Properties predicted by machine learning for possibly hypothetical materials (not simulated directly).

Compound & Theory & Remark & Young's modulus [GPa] \\
\hline
amorphous Ge–As–Se–S (27 at.% Ge, 21 at.% As, 23 at.% Se and 29 at.% S) & ML-r2SCAN+rVV10 & a learned potential made the glass & 21.6 \\
amorphous ZnNaSiOx (Zn:Na:Si = 68:27:5) & ML-r2SCAN+rVV10 & a learned potential made the glass & 68 \\
amorphous scandium aluminum oxide (Sc0.64Al0.36O1.5) & ML-r2SCAN+rVV10 & a learned potential made the glass & 140 \\
amorphous Ta–Al (53 at.% Ta and 47 at.% Al) & ML-r2SCAN & a learned potential made the glass; the modulus is about 15% above a fully relaxed glass's & 162 \\
amorphous Co–Ti–B (81 at.% Co, 6 at.% Ti and 13 at.% B) & ML-r2SCAN & a learned potential made the glass; the modulus is about 15% above a fully relaxed glass's & 165 \\
amorphous B–Se–S (23 at.% B, 72 at.% Se and 5 at.% S) & ML-r2SCAN+rVV10 & a learned potential made the glass & 15.1 \\
amorphous hafnium strontium zinc oxide (Sr/(Hf+Sr+Zn) = 0.11, Zn/(Hf+Sr+Zn) = 0.04) & ML-r2SCAN+rVV10 & a learned potential made the glass & 133 \\
amorphous Ga39Ge35W17S9 oxide & ML-r2SCAN+rVV10 & a learned potential made the glass & 48.7 \\
amorphous SiWZrOx (Si:W:Zr = 43:40:17) & ML-r2SCAN+rVV10 & a learned potential made the glass & 47.2 \\
amorphous B-Al-Si-O-N (cation ratio B:Al:Si = 39:33:28, N/(N+O) = 0.21) & ML-r2SCAN+rVV10 & a learned potential made the glass & 93 \\
amorphous Si35Ge15Se50 & ML-r2SCAN+rVV10 & a learned potential made the glass & 29.1 \\
amorphous N–Se (27 at.% N and 73 at.% Se) & ML-r2SCAN+rVV10 & a learned potential made the glass & 15.4 \\
amorphous Co–Hf–Nb–Ta (47 at.% Co, 32 at.% Hf, 13 at.% Nb and 8 at.% Ta) & ML-r2SCAN & a learned potential made the glass; the modulus is about 15% above a fully relaxed glass's & 119 \\
amorphous In–Te–Se (2 at.% In, 61 at.% Te and 37 at.% Se) & ML-r2SCAN+rVV10 & a learned potential made the glass & 17.9 \\
amorphous Fe80B14P6 & ML-r2SCAN & a learned potential made the glass; the modulus is about 15% above a fully relaxed glass's & 161 \\
amorphous W–Cu–B (57 at.% W, 27 at.% Cu and 16 at.% B) & ML-r2SCAN & a learned potential made the glass; the modulus is about 15% above a fully relaxed glass's & 204 \\
amorphous TaAlOx (Ta:Al = 56:44) & ML-r2SCAN+rVV10 & a learned potential made the glass & 105 \\
amorphous Co–Fe–Hf (67 at.% Co, 23 at.% Fe and 10 at.% Hf) & ML-r2SCAN & a learned potential made the glass; the modulus is about 15% above a fully relaxed glass's & 154 \\
amorphous As–Sb–Se (5 at.% As, 26 at.% Sb and 69 at.% Se) & ML-r2SCAN+rVV10 & a learned potential made the glass & 18.3 \\
amorphous aluminum germanium zirconium oxide (Ge/(Al+Ge+Zr) = 0.15, Zr/(Al+Ge+Zr) = 0.07) & ML-r2SCAN+rVV10 & a learned potential made the glass & 148 \\
amorphous Si-Hf-Ca-O-N (cation ratio Si:Hf:Ca = 78:18:4, N/(N+O) = 0.19) & ML-r2SCAN+rVV10 & a learned potential made the glass & 97 \\
amorphous La60Al22Co18 oxide & ML-r2SCAN+rVV10 & a learned potential made the glass & 85 \\
amorphous Zn-In-Ga-O (cation ratio Zn:In:Ga = 72:23:5) & ML-r2SCAN+rVV10 & a learned potential made the glass & 96 \\
amorphous Co–Ti–B (59 at.% Co, 29 at.% Ti and 12 at.% B) & ML-r2SCAN & a learned potential made the glass; the modulus is about 15% above a fully relaxed glass's & 156 \\